These calculated values have been blurred a little, so none is exact.

With exchange and correlation described by approximate DFT (r2SCAN), the segregation energy (from the interior of Si0.75Ge0.25) for interfacial Li_i in Si₀.₇₅Ge₀.₂₅/Si(110) (sheet concentration of 0.6×10¹⁴ atoms/cm²) (remark: the alloy is an ordered stand-in) is 0.00 eV.
Note that the approximate r²SCAN+rVV10 unrelaxed work of separation for RhTe₂/1L-Sb₂Te₃ is about 0.2 J/m².
Modelling a Ti₅Ge₃ contact on AlGaN₂(101̄0) (remark: this method failed its lab check) with approximate r²SCAN with HSE06 band edges, one finds that the hole barrier is about 2.9 eV.
Our approximate r²SCAN+rVV10 estimate of the work of separation for tetragonal Cu₂ZnSiTe₄(001) deposited on hexagonal SrCuAs(101̄0) is 1.2 J/m².
Method: approximate r²SCAN+rVV10 with HSE06 band edges; property: conduction offset (film less substrate); structure: P3121 AlPO4(10-10) on P3121 GeO2(10-10); value: 1.25 eV.
[approximate r²SCAN+rVV10 with HSE06 band edges] The electron barrier from the lower sheet into the upper for the 2D heterostructure WSi₂N₄/Bi₂Se₃ is 2.27 eV.
The approximate LDA (Quantum ESPRESSO, on a learned potential's structure, mesh ang: 32) data give the segregation energy per defect for a Σ5(310) grain boundary in molybdenum with sulfur segregated to interstitial site 1 as -2.5 eV.
We consider MoO3 on MgAl2S4 (remark: unreliable, as it has next to no gap), for which the approximate r²SCAN+rVV10 with HSE06 band edges electron barrier from the lower sheet into the upper is -1.78 eV.
Within the approximate DFT (r2SCAN) approximation, the migration barrier (in all three dimensions) for vacancy-assisted diffusion of substitutional Zn on Ni sites in NiSi₂ (Fm3̄m, fluorite-type) (remark: In r2SCAN the search met a form with two or more host atoms on other elements' sites, 3.2 eV under the path's top) takes the value 3.39 eV.
For F in an interfacial interstitial site of the Si-on-Si₀.₇₅Ge₀.₂₅(001) heterostructure (sheet concentration of 1.66×10¹⁴ atoms/cm²) (remark: the alloy is an ordered stand-in), we find the approximate hybrid DFT (HSE06) segregation energy (from the interior of Si0.75Ge0.25) to be -0.11 eV.
Approximate hybrid DFT (HSE06) puts the segregation energy (from the interior of GaAs) for germanium substituted for aluminum or gallium at the interface between Al₀.₂₅Ga₀.₇₅As and the GaAs(001) substrate (sheet concentration of 1.56×10¹⁴ atoms/cm²) at about 0.0 eV.
Note that the approximate hybrid DFT (HSE06) metastable transition level above valence band (+5/+4) for C incorporated on the O sublattice paired with La incorporated on the Al sublattice in sapphire (Al₂O₃) (remark: C_O–La_Al(+4) may not be converged; the host may rearrange around C_O–La_Al(+4)) is 0.34 eV.
For the MoC(101̄1) (tungsten carbide type)/Cu₃Au(111) interface, approximate r²SCAN+rVV10 gives the work of separation as about 3.10 J/m².
Note that the approximate DFT (r2SCAN) segregation energy per defect for Cu Σ5(310) GB (form II) + O_i (site 3) is -1.4 eV.
